Calculated results with some random noise added

3C-carborundum (space group F-43m), boron-for-silicon substitution neighboring a boron-for-silicon substitution; approximate DFT-HSE06; complex binding energy for B_Si^0 + B_Si^0 → (B_Si-B_Si)^0 (positive means attraction): 0.82 eV
ZrSiO4 (space group I41/amd), Al on Si's site next to interstitial H; approximate DFT-HSE06; complex binding energy for Al_Si^0 + H_i^+ → (Al_Si-H_i)^+ (positive means attraction): 0.71 eV
monoclinic ZrO2 (space group P21/c), Al on Zr's site next to N on O's site; approximate DFT-HSE06 (remark: Al_Zr–N_O(+6) has rearranged away from the named sites; Al_Zr–N_O(+6) may not be converged; the host may rearrange around Al_Zr(+1)); complex binding energy for Al_Zr^+ + N_O^5+ → (Al_Zr-N_O)^6+ (positive means attraction): 2.72 eV
AlN (aluminium nitride), beryllium-for-aluminum substitution neighboring a titanium-for-aluminum substitution; approximate DFT-HSE06; complex binding energy for Be_Al^0 + Ti_Al^+ → (Be_Al-Ti_Al)^+ (positive means attraction): 0.34 eV
wurtzite ZnO (space group P63mc), F on O's site next to Si on Zn's site; approximate DFT-HSE06; complex binding energy for Fermi level in the middle of the gap (positive means attraction): -1.14 eV
HfZrO4 (space group Pc), Ga on Hf's site next to Ta on Hf's site, an ordered alloy; approximate DFT-HSE06; complex binding energy for Fermi level in the middle of the gap (positive means attraction): 0.04 eV
tetragonal rutile stannic oxide, tantalum-for-tin substitution neighboring the tin vacancy; approximate DFT-HSE06 (remark: the host may rearrange around Ta_Sn–v_Sn(0); Ta_Sn–v_Sn can rearrange into a lower defect; the host may rearrange around v_Sn(-1); v_Sn can rearrange into a lower defect); complex binding energy for Ta_Sn^+ + V_Sn^- → (Ta_Sn-V_Sn)^0 (positive means attraction): 1.88 eV
beta-trisilicon tetranitride, titanium-for-silicon substitution neighboring the silicon vacancy; approximate DFT-HSE06 (remark: Ti_Si–v_Si(-4) may not be converged; Ti_Si–v_Si can rearrange into a lower defect; v_Si(-4) may not be converged; v_Si can rearrange into a lower defect); complex binding energy for Ti_Si^0 + V_Si^4- → (Ti_Si-V_Si)^4- (positive means attraction): 1.21 eV
baddeleyite-type hafnium dioxide, carbon-for-oxygen substitution neighboring a titanium-for-hafnium substitution; approximate DFT-HSE06; complex binding energy for C_O^2+ + Ti_Hf^0 → (C_O-Ti_Hf)^2+ (positive means attraction): 1.51 eV
2H-tungsten disulphide, chlorine-for-sulfur substitution neighboring a tantalum-for-tungsten substitution; approximate DFT-HSE06; complex binding energy for neutral pair from neutral constituents (positive means attraction): 1.02 eV
InGaZnO4 (space group P2/m), N on O's site next to Zn on Ga's site, an ordered alloy; approximate DFT-HSE06 (remark: the host may rearrange around N_O–Zn_Ga(+4); N_O–Zn_Ga(+4) may not be converged; N_O(+4) may not be converged); complex binding energy for N_O^4+ + Zn_Ga^0 → (N_O-Zn_Ga)^4+ (positive means attraction): 2.15 eV
CuAu-I ordered InGaAs2 (space group P-4m2), Si on Ga's site next to interstitial H, an ordered alloy; approximate DFT-HSE06 (remark: Si_Ga–H_i(+2) can rearrange into a lower defect); complex binding energy for Si_Ga^+ + H_i^+ → (Si_Ga-H_i)^2+ (positive means attraction): 0.11 eV
Si (elemental silicon), germanium–vacancy pair; approximate DFT-HSE06 (remark: the host may rearrange around Ge_Si–v_Si(-2); the host may rearrange around v_Si(-2)); complex binding energy for Ge_Si^0 + V_Si^2- → (Ge_Si-V_Si)^2- (positive means attraction): 0.21 eV
rutile germanium oxide (space group P42/mnm), fluorine-for-oxygen substitution neighboring an interstitial hydrogen atom; approximate DFT-HSE06; complex binding energy for Fermi level in the middle of the gap (positive means attraction): 0.21 eV
monoclinic gallia, beryllium-for-gallium substitution neighboring a lithium-for-gallium substitution; approximate DFT-HSE06; complex binding energy for Be_Ga^- + Li_Ga^2- → (Be_Ga-Li_Ga)^3- (positive means attraction): -0.85 eV
rutile TiO2 (space group P42/mnm), Al on Ti's site next to Nb on Ti's site; approximate DFT-HSE06 (remark: sensitive to the host's soft mode); complex binding energy for Fermi level at the host's own trapped electron's level (positive means attraction): 0.49 eV
MgO (magnesia), lithium-for-magnesium substitution neighboring a scandium-for-magnesium substitution; approximate DFT-HSE06; complex binding energy for Fermi level in the middle of the gap (positive means attraction): 0.39 eV
diamond-cubic Ge (space group Fd-3m), vacancy of Ge next to a vacancy of Ge; approximate DFT-HSE06; complex binding energy for V_Ge^2- + V_Ge^2- → (V_Ge-V_Ge)^4- (positive means attraction): 0.8 eV
quartz (silicon dioxide) (space group P3221), arsenic-for-silicon substitution neighboring a gallium-for-silicon substitution; approximate DFT-HSE06; complex binding energy for As_Si^+ + Ga_Si^- → (As_Si-Ga_Si)^0 (positive means attraction): 1.33 eV
hexagonal lanthanum(III) oxide (space group P-3m1), aluminum-for-lanthanum substitution neighboring an oxygen self-interstitial; approximate DFT-HSE06; complex binding energy for Al_La^+ + O_i^0 → (Al_La-O_i)^+ (positive means attraction): 0.19 eV
GaN (gallium(III) nitride), manganese-for-gallium substitution neighboring a gallium self-interstitial; approximate DFT-HSE06 (remark: Mn_Ga–Ga_i(+2) has rearranged away from the named sites); complex binding energy for Mn_Ga^- + Ga_i^3+ → (Mn_Ga-Ga_i)^2+ (positive means attraction): 3.6 eV
bixbyite In2O3 (space group Ia-3), Ge on In's site next to Si on In's site; approximate DFT-HSE06; complex binding energy for Ge_In^+ + Si_In^+ → (Ge_In-Si_In)^2+ (positive means attraction): -0.03 eV
ZnSe (zinc(II) selenide), lithium-for-zinc substitution neighboring a nitrogen-for-selenium substitution; approximate DFT-HSE06; complex binding energy for neutral pair from neutral constituents (positive means attraction): 0.52 eV
C (space group Fd-3m), P on C's site next to P on C's site; approximate DFT-HSE06; complex binding energy for P_C^+ + P_C^+ → (P_C-P_C)^2+ (positive means attraction): -2.65 eV
cubic yttrium(III) oxide (space group Ia-3), fluorine-for-oxygen substitution neighboring a hafnium-for-yttrium substitution; approximate DFT-HSE06; complex binding energy for F_O^- + Hf_Y^0 → (F_O-Hf_Y)^- (positive means attraction): 0.41 eV
AlAs (aluminium arsenide), beryllium-for-aluminum substitution neighboring the arsenic vacancy; approximate DFT-HSE06; complex binding energy for Be_Al^- + V_As^3+ → (Be_Al-V_As)^2+ (positive means attraction): 1.22 eV
zinc blende boron nitride, carbon-for-nitrogen substitution neighboring a sulfur-for-nitrogen substitution; approximate DFT-HSE06; complex binding energy for C_N^0 + S_N^+ → (C_N-S_N)^+ (positive means attraction): 0.7 eV
CdTe (cadmium(II) telluride), indium-for-cadmium substitution neighboring an indium-for-cadmium substitution; approximate DFT-HSE06; complex binding energy for Fermi level in the middle of the gap (positive means attraction): -0.73 eV
GaAs (gallium(III) arsenide), sulfur-for-arsenic substitution neighboring a silicon-for-arsenic substitution; approximate DFT-HSE06; complex binding energy for neutral pair from neutral constituents (positive means attraction): 1.11 eV
α-aluminium oxide (space group R-3c), lanthanum-for-aluminum substitution neighboring an interstitial copper atom; approximate DFT-HSE06; complex binding energy for Fermi level in the middle of the gap (positive means attraction): 0.07 eV
rhombohedral LaAlO3 (space group R-3c), vacancy of O next to a vacancy of O; approximate DFT-HSE06; complex binding energy for V_O^2+ + V_O^2+ → (V_O-V_O)^4+ (positive means attraction): -0.68 eV
GaP (gallium(III) phosphide), zinc-for-gallium substitution neighboring a zinc-for-gallium substitution; approximate DFT-HSE06; complex binding energy for Zn_Ga^- + Zn_Ga^- + h⁺ → (Zn_Ga-Zn_Ga)^- (positive means attraction): 0.46 eV